Estimates, from a fitted model

ML-estimated E_g^dir [eV]
Cd(SiP)3 | 1.8
barium calcium titanium oxide (Ba0.39Ca0.61TiO3) | 3.8
SeGe4S3 (Pnma) | 1.5
Sr3Ag2Ge2S8 | 3.0
ScTl2Ga3CuSe8 | 1.8
Mg2NiO3 | 4.7
GeSe0.9S0.1 | 1.2
barium aluminum sulfide (Ba0.8Al0.2S) | 3.3
holmium palladium oxide (HoPd3O4) | 0.9
H6SiNCBr3 | 5.1
SnS0.2Se0.8 | 1.0
Hg3Te2F2 | 2.5
Cs2.82Na0.18AgTeS9 | 2.5
cesium titanium silver telluride (Cs5Ti6AgTe27) | 0.74
CeMo2O8 | 3.0
europium neodymium silver sulfide (EuNdAgS3) (Cmcm) | 1.8